# Approximate values from a learned model for possibly hypothetical materials (not calculations)

With ML-r²SCAN+rVV10, we obtain for the Ta-ended Ta2N(0001)/Mo(110) interface (remark: this method failed a lab check) a W_sep of 6.02 J/m^2.